Neural-network predictions for materials that may not exist (not first-principles results):

Calculations on C9H7N3OS [P-1, No. 2] with ML-r²SCAN and HSE06 yield a static εr of 4.1.
Calculations on Sr4Ca3MgTa2O13 [P-1, No. 2] with ML-DFT (r2SCAN) yield a static εr of 24.
Calculations on Mn2FeRuO6 [R3, No. 146] with ML-r²SCAN+U and HSE06 yield a static εr of 23.
Calculations on Sc4BeCoMo2O14 [P1, No. 1] with ML-r²SCAN+U and HSE06 yield a static εr of 26.
With ML-DFT (r2SCAN), we obtain for NaBSe2 [I-42d, No. 122] a static εr of 10.
With ML-hybrid DFT (HSE06), we obtain for Ba5LaAs2IO7 [P-1] a static εr of 18.
With ML-HSEsol, we obtain for LaAlTe2 [P21/m, No. 11] a static εr of 27.
With ML-r²SCAN and r²SCAN+rVV10, we obtain for K3SbO4 [P-1, No. 2] a static εr of 7.
With ML-r²SCANh, we obtain for SbRe3O12 [R3] a static εr of 8.
With ML-DFT (r2SCAN), we obtain for Ge7SiO16 [F-43m, No. 216] a static εr of 5.5.
With ML-r²SCANh, we obtain for YHfNbO6 [P2/c, No. 13] a static εr of 20.
With ML-r²SCAN+rVV10 and HSE06, we obtain for SrHfS3 [R3c, No. 161] a static εr of 30.